The material of interest, LiPSe2, has an ML-estimated band gap of 1.55 eV.
Students should remember that Er4Ga2O9 has an ML-estimated heat of formation of -3.4 eV/atom.
- CuAlO0.04S1.96: ML-estimated bandgap ~ 3.4 eV
Table 1. Selected properties of YCNa. ML-estimated highest phonon frequency: 630 cm⁻¹
The ML-estimated bulk modulus K of Al2HN3 equals 140 GPa.
Typical value at room temperature, ML-estimated band gap of Ba3.94Cu0.06Sb3: 0.88 eV
La2W(SrO2)6's ML-estimated band gap is 4.4 eV.
Students should remember that Li0.24SiH12C3.76O3 has an ML-estimated volume per atom of 9.69 Å^3.
Furthermore, MnSn exhibits an ML-estimated polycrystalline bulk modulus of 56 GPa.
At 300 K, CoBr4O10 has an ML-estimated highest zone-center phonon frequency of 834 cm-1.
The standard ML-estimated energy gap of H4CO5 is 6.99 eV.
The ML-estimated band gap of As1.5P0.5S3 is of order 2.77 eV.